Properties predicted by machine learning (not first-principles results).

crystal  space group  method  valence-band separation Ev1 − Ev2 [eV]
thallium magnesium fluoride (TlMgF3)  Fd-3m, #227  ML-r²SCAN+rVV10  0.87
C8H10RaN2O7  C2/c, #15  ML-r²SCAN+rVV10  0.00
Rb2Ag(BBr4)Br2  P1, #1  ML-DFT-r2SCAN  0.21
thallium cerium silver telluride (Tl2CeAg2Te4)  C2/m, #12  ML-r²SCAN+rVV10  0.22
sodium silver oxide (NaAg3O2)  Ibam, #72  ML-DFT-r2SCAN  0.17
rubidium lithium tin telluride (Rb2Li2SnTe4)  C222, #21  ML-r²SCAN+rVV10  0.31
AgGaSeS  I212121, #24  ML-DFT-r2SCAN  0.14
sodium actinium niobium oxide (NaAc2NbO6)  P21/c, #14  ML-DFT-r2SCAN  0.00
radium niobium oxide (Ra2Nb2O7)  Cmc21, #36  ML-DFT-r2SCAN  0.00
strontium osmium nitride (Sr2OsN4)  P21/m, #11  ML-DFT-r2SCAN  0.01
C14H10BrPO2  Cc, #9  ML-r²SCAN+rVV10  0.00
Rb2WO2F4  P-1, #2  ML-DFT-r2SCAN  0.04